crystal  symmetry  case  method  remark  result
orthorhombic Sr2CaWN4  Pmn21  H(i)  an ML model of the study of a defect (r²SCAN, against HSE06's band edges)  further charges may be stable  defect's formation energy in mid-gap, under the growth that favours it 0.93 eV
hexagonal TcSeS  P-6m2  V(Se), in the growth limit that most favours this defect  ML-r²SCAN+rVV10 with HSE06 band edges  further charges may be stable  formation energy with Fermi level in mid gap 1.54 eV
monoclinic Ra2Bi2O5  C2/m  Ca(Ra), in the growth limit that most favours this defect  ML-r²SCAN with HSE06 band edges  further charges may be stable  formation energy with Fermi level in mid gap 0.59 eV
orthorhombic La2SnS5  Pbam  Au(Sn), in the growth limit that most favours this defect  ML-r²SCAN with HSE06 band edges  further charges may be stable  formation energy with Fermi level in mid gap 1.12 eV